{"formula": "VP", "sg": "P-6m2", "case": "P and V on each other's sites, charge: 0", "xc": "ML-r2SCAN", "formation energy of a close antisite pair [eV]": 6.88}
{"formula": "amorphous aluminum silicon lanthanum scandium oxide (Si/(Al+Si+La+Sc) = 0.25, La/(Al+Si+La+Sc) = 0.14, Sc/(Al+Si+La+Sc) = 0.06)", "xc": "ML-r2SCAN", "remark": "a learned potential made the glass", "ΔE_f [eV atom⁻¹]": -3.21}
{"formula": "CuInSeS", "sg": "R3m", "xc": "ML-r2SCAN", "predicted band gap [eV]": 0.00}
{"formula": "FeAs4", "sg": "C2221", "case": "oxygen replacing arsenic", "xc": "ML-r²SCAN with HSE06 band edges", "remark": "further charges may be stable", "(0/1−) acceptor level above the valence band [eV]": 1.01}